Machine-learning estimates, not calculations

We ran ML-estimated r2SCAN+rVV10 on the NbC (100)/MgO (100) interface (remark: this method failed a lab check: work of separation) and found that its work of separation is 0.63 J/m².
We ran ML-estimated r2SCAN+rVV10 on the In (101)/ScCl3 (0001) interface (remark: this method failed a lab check: work of separation) and found that its work of separation is 0.25 J/m².
When the BaZnOS (011)/CaMg2Bi2 (0001) interface is calculated with ML-estimated r2SCAN+rVV10, the work of separation is 1.02 J/m².
When the Cu2SnTe3 (010)/V3Sb (110) interface is calculated with ML-estimated r2SCAN+rVV10, the work of separation is 3.5 J/m².
When the Nb3Sn (100)/Ir2Si (001) interface is calculated with ML-estimated r2SCAN+rVV10, the work of separation is 4.35 J/m².
We ran ML-estimated r2SCAN+rVV10 on the Ni3P (110)/TiW (111) [bcc (111)] interface and found that its work of separation is 4.27 J/m².
We ran ML-estimated r2SCAN+rVV10 on the TmMg (100)/CaO (100) interface (remark: this method failed a lab check: work of separation) and found that its work of separation is 1.03 J/m².
When P63/mmc Lu(0001) on P42/nmc HfO2(101) is calculated with ML-estimated r2SCAN+rVV10 (remark: this method failed a lab check: work of separation), the work of separation is 2.57 J/m².
When the Nb (110)/TaB (001) interface is calculated with ML-estimated r2SCAN+rVV10, the work of separation is 4.65 J/m².
When the TlAgTe (100)/trigonal SiO2 (10-10) interface is calculated with ML-estimated r2SCAN+rVV10, the work of separation is 1.21 J/m².
When Ta(110) on WO2(111) (tugarinovite structure) is calculated with ML-estimated r2SCAN+rVV10 (remark: this method has passed no lab check, and failed one on pairs that react), the work of separation is 3.42 J/m².
When the HfTe2 (0001)/YOF (0001) interface is calculated with ML-estimated r2SCAN+rVV10 (remark: this method failed a lab check: work of separation), the work of separation is 0.38 J/m².
We ran ML-estimated r2SCAN+rVV10 on Pnma GdScO3(110) on Pmc21 AlGaN2(100) [wurtzite (11-20)] and found that its work of separation is 2.58 J/m².
We ran ML-estimated r2SCAN+rVV10 on Fm-3m Pt(110) on I41md NbP(101) and found that its work of separation is 4.3 J/m².
When the WP2 (010)/Pt2B (0001) interface is calculated with ML-estimated r2SCAN+rVV10, the work of separation is 2.37 J/m².
When Fm-3m DyH2(111) on Fm-3m ThGe(100) is calculated with ML-estimated r2SCAN+rVV10, the work of separation is 1.59 J/m².